Estimates for ideal, clean interfaces

Crystal, Theory, Remark, Work of separation [J/m²]
Ta2C(01-11)/MgSiAs2(100), ML-r2SCAN+rVV10, this method failed a lab check: work of separation, 2.42
Cu(111)/Ni(100), ML-r2SCAN+rVV10, -, 3.94
Mo3Si(110)/Rb2Se(111), ML-r2SCAN+rVV10, this method failed a lab check: work of separation, 0.96
hexagonal GaN(10-10)/SrSb2O6(11-20), ML-r2SCAN+rVV10, -, 2.21
Ag(001) on PtCoO2(11−20) (delafossite structure), ML-r2SCAN+rVV10, "this method has passed no lab check, and failed one on pairs that react", 1.79
ZrB12(110)/NaBr(110), ML-r2SCAN+rVV10, this method failed a lab check: work of separation, 0.68
Ta2N(10-10)/trigonal SiO2(10-10), ML-r2SCAN+rVV10, this method failed a lab check: work of separation, 3.76
YB6(110)/HfTe3(001), ML-r2SCAN+rVV10, -, 1.3
Au(111) on V-ended V2AlC(0001) (211 MAX structure), ML-r2SCAN+rVV10, "this method has passed no lab check, and failed one on pairs that react", 4.22
LaCu2(10-10)/SrCN2(01-12), ML-r2SCAN+rVV10, this method failed a lab check: work of separation, 1
Sr(0001)/CaZn2As2(0001), ML-r2SCAN+rVV10, this method failed a lab check: work of separation, 1.55
CuSe2(010)/NbSb2(20-1), ML-r2SCAN+rVV10, -, 0.72
Rh2P(111)/Nb2B3(010), ML-r2SCAN+rVV10, -, 3.96
NaErS2(10-14)/In4Se3(100), ML-r2SCAN+rVV10, -, 0.83
Fm-3m LaSe(100) on F-43m CuBr(110), ML-r2SCAN+rVV10, this method failed a lab check: work of separation, 0.61
YGe3(010)/Bi2GeO5(100), ML-r2SCAN+rVV10, this method failed a lab check: work of separation, 3.16
SrSn(010)/hexagonal Co(10-10), ML-r2SCAN+rVV10, -, 1.67
Cmcm TiSi2(001) on I-42d AgInS2(110), ML-r2SCAN+rVV10, this method failed a lab check: work of separation, 1.36
TmTl(110)/CoAl(110), ML-r2SCAN+rVV10, -, 2.7
CuAu(101)/BaO-terminated BaTiO3(001) stack, ML-r2SCAN+rVV10, this method failed a lab check: a work of adhesion's change between two substrates, 0.74
TaC(100)/BaZnOS(010), ML-r2SCAN+rVV10, this method failed a lab check: work of separation, 0.69
NdSe(100)/Ru(10-11), ML-r2SCAN+rVV10, -, 2.78
TiSi2(001) [Fddd]/GaGeTe(0001), ML-r2SCAN+rVV10, this method failed a lab check: work of separation, 0.56
Pca21 Bi2MoO6(110) on Pnma BeAl2O4(100), ML-r2SCAN+rVV10, -, 1.71